Mg4HfNb3N8 (magnesium hafnium niobium nitride) (R-3m, #166) was studied in ML-DFT-r2SCAN, where its energy of formation equals -1.34 eV/atom.